Estimated by a model fitted to DFT

Crystal	Space group	Case	Theory	Migration barrier [eV]
silicon carbide	F-43m	bismuth–vacancy pair moving on the silicon sublattice, 3C, -2 charge state	ML-estimated r2SCAN meta-GGA	3.69
gallium nitride	P63mc	hydrogen hopping between interstitial positions, wurtzite, -1 charge state	ML-predicted r2SCAN meta-GGA	1.6
germanium	Fd-3m	manganese hopping between interstitial positions, diamond-cubic, +2 charge state	ML-HSE06 hybrid DFT	0.54
titanium dioxide	P42/mnm	aluminum hopping between interstitial positions, rutile, +1 charge state	surrogate r2SCAN meta-GGA	1.13
yttrium oxide	Ia-3	hafnium hopping between interstitial positions, bixbyite, +2 charge state	ML-predicted HSE06 hybrid DFT	2.15
zinc selenide	F-43m	platinum hopping between interstitial positions, zinc-blende, +2 charge state	estimated r2SCAN meta-GGA	0.83
IGZO	P2/m	vanadium hopping between interstitial positions, ordered crystalline, +2 charge state	ML-estimated HSE06 hybrid DFT	1.21
SnO	P4/nmm	Mn migration by the interstitial mechanism, tetragonal, charge +1	ML-r2SCAN meta-GGA	0.72
boron nitride	P63/mmc	lanthanum hopping between interstitial positions, hexagonal, +3 charge state	ML-r2SCAN meta-GGA	0.79
germanium dioxide	P42/mnm	manganese hopping between interstitial positions, rutile, +2 charge state	ML-estimated r2SCAN meta-GGA	0.44
gallium antimonide	F-43m	manganese hopping between interstitial positions, zinc-blende, +2 charge state	estimated HSE06 hybrid DFT	0.62